Properties predicted by machine learning for known or invented materials (not calculations):

Calculations on Y2VMoO6 (R3, #146) with ML-r2SCAN+U yield a stiffness matrix element C44 of 63.8 GPa.
Calculations on EuMo6O8 (R-3, #148) with ML-DFT (r2SCAN) yield a stiffness matrix element C44 of 65.4 GPa.